Surrogate-model predictions

[estimated r2SCAN+rVV10] P42/n Zr3Ge(100) on Cmcm ZrSi2(010): work of separation (WoS) = 3.8 J/m²
[estimated r2SCAN+rVV10] R-3m NaRhO2(10-14) on F-43m YNiBi(110): work of separation (WoS) = 2 J/m²
[estimated r2SCAN+rVV10] Ni(111) on TiSi2(010) (C54 structure) (remark: this method has passed no lab check, and failed one on pairs that react): interfacial cleavage energy = 4.1 J/m²
[estimated r2SCAN+rVV10] orthorhombic Ni2Ge(101)/cubic MgPd(111): work of separation (WoS) = 2.8 J/m²
[estimated r2SCAN+rVV10] tetragonal Ba2CaWO6(101)/orthorhombic CsCuO(010): work of separation (WoS) = 1.1 J/m²
[estimated r2SCAN+rVV10] orthorhombic CdP2(110)/orthorhombic AlGaN2(100) [wurtzite (11-20)]: work of separation (WoS) = 0.9 J/m²
[estimated r2SCAN+rVV10] tetragonal NbTe4(111)/cubic Pd(111): work of separation (WoS) = 2.1 J/m²
[estimated r2SCAN+rVV10] tetragonal FePt(001)/cubic Ti3AlC(100): work of separation (WoS) = 4.4 J/m²
[estimated r2SCAN+rVV10] Pm-3m BaNbO3(100) on C2/m CuAl(001): work of separation (WoS) = 2.2 J/m²
[estimated r2SCAN+rVV10] hexagonal SrAg5(0001)/rhombohedral CaCO3(0001) (remark: this method failed a lab check: work of separation): work of separation (WoS) = 0.7 J/m²
[estimated r2SCAN+rVV10] Pm-3m PrMg(100) on Pm-3m Rb3AuO(100) (remark: this method failed a lab check: work of separation): work of separation (WoS) = 1 J/m²
[estimated r2SCAN+rVV10] I4/mcm TiSb2(110) on P63mc BeO(11-20) (remark: this method failed a lab check: work of separation): work of separation (WoS) = 0.3 J/m²
[estimated r2SCAN+rVV10] cubic NbN(100)/cubic NdPt2(111): work of separation (WoS) = 2.2 J/m²
[estimated r2SCAN+rVV10] NbSi2(0001) with a Ca(111) overlayer (remark: this method has passed no lab check, and failed one on pairs that react): interfacial cleavage energy = 2.3 J/m²
[estimated r2SCAN+rVV10] Cmcm ZrSi(001) on Pm-3m PrMg(100): work of separation (WoS) = 2 J/m²
[estimated r2SCAN+rVV10] cubic FeNi3(100)/cubic PdCu3(110): work of separation (WoS) = 3.3 J/m²